# Output of a DFT surrogate for known or invented materials

[ML-r2SCAN+rVV10] Y(101̄0)/single-layer SnO contact: unrelaxed separation energy per unit area = 1.7 J/m^2
[ML-r2SCAN+rVV10] monolayer SnO on Zn(10-10): unrelaxed separation energy per unit area = 0.4 J/m^2
[ML-r2SCAN+rVV10] NbSe₂/single-layer α-In₂Se₃ (octahedral In down) contact: unrelaxed separation energy per unit area = 0.2 J/m^2
[ML-r2SCAN+rVV10] NiTe₂/single-layer PtTe₂ contact: unrelaxed separation energy per unit area = 0.4 J/m^2
[ML-r2SCAN+rVV10] monolayer WSSe (S side down) on Rh(110): unrelaxed separation energy per unit area = 1.6 J/m^2
[ML-r2SCAN+rVV10] Au(110)/single-layer ZrS₂ contact: unrelaxed separation energy per unit area = 0.8 J/m^2
[ML-r2SCAN+rVV10] NbS₂/single-layer MoS₂ contact: unrelaxed separation energy per unit area = 0.3 J/m^2
[ML-r2SCAN+rVV10] Sc(101̄0)/single-layer HfS₂ contact: unrelaxed separation energy per unit area = 2.9 J/m^2